Crystal  Theory  Remark  Result
interface of β-Ga1.75In0.25O3 with β-Al0.25In0.25Ga1.5O3, (010) orientation, at the in-plane lattice constant of β-Al1.25In0.25Ga0.5O3  an ML model of a dielectric-dependent hybrid + spin-orbit coupling  this method failed a lab check  CBO (β-Al0.25In0.25Ga1.5O3 relative to β-In0.25Ga1.75O3) 0.24 eV
interface of Ag0.5K0.5TaO3 with Pb0.5Sr0.5HfO3, (001) orientation, at the in-plane lattice constant of PbZrO3  an ML model of a dielectric-dependent hybrid + spin-orbit coupling  this method failed a lab check  CBO (Sr0.5Pb0.5HfO3 relative to K0.5Ag0.5TaO3) 1.35 eV